Learned estimates of DFT results for known or invented materials:

Q: What does ML-r2SCAN+rVV10 with HSE06 band edges give for Fm-3m CaF2(111) on R-3c LaAlO3(01-12)?
A: The valence band offset (CaF2 relative to LaAlO3) is -3.98 eV.

Q: What does ML-r2SCAN+rVV10 with HSE06 band edges give for the cubic PbTiO3 (110)/trigonal SnSe2 (0001) heterojunction?
A: The valence band offset (PbTiO3 relative to SnSe2) is 0.25 eV.

Task: estimate the ML-r2SCAN+rVV10 with HSE06 band edges result for the rhombohedral NaInS2 (10-14)/cubic ZnS (110) heterojunction.
Answer: valence band offset (NaInS2 relative to ZnS) -0.57 eV

Task: estimate the ML-r2SCAN+rVV10 with HSE06 band edges result for P3121 BiPO4(10-10) on Cmc21 Si2N2O(110).
Answer: valence band offset (BiPO4 relative to Si2N2O) -0.81 eV